Estimated by a model fitted to DFT

## cubic TiRe (100) deposited on cubic AlAs (110)
surrogate r2SCAN+rVV10 results
remark: this method failed a lab check: work of separation
ideal work of separation: 3.46 J m-2

## hexagonal VP (10-10) deposited on tetragonal CdZnTe2 (100) [zincblende (110)]
surrogate r2SCAN+rVV10 results
remark: this method failed a lab check: work of separation
ideal work of separation: 0.5 J m-2

## P63/mcm Ti5Si3(10-11) on Pmmm KAuO2(011)
surrogate r2SCAN+rVV10 results
remark: this method failed a lab check: work of separation
ideal work of separation: 4.84 J m-2

## Pm-3m TiIr3(111) on P4/mmm CoPt(001)
surrogate r2SCAN+rVV10 results
ideal work of separation: 4.9 J m-2

## hexagonal Ti (0001) deposited on cubic Nb3Te (110)
surrogate r2SCAN+rVV10 results
ideal work of separation: 4.7 J m-2

## cubic ZrMo2 (111) deposited on tetragonal Co2B (110)
surrogate r2SCAN+rVV10 results
ideal work of separation: 5.07 J m-2

## cubic PrB6 (111) deposited on rhombohedral RbTmO2 (0001)
surrogate r2SCAN+rVV10 results
remark: this method failed a lab check: work of separation
ideal work of separation: 0.4 J m-2

## cubic NbIr3 (110) deposited on tetragonal BaSrTi2O6 (110) [perovskite (100)]
surrogate r2SCAN+rVV10 results
remark: this method failed a lab check: work of separation
ideal work of separation: 2.6 J m-2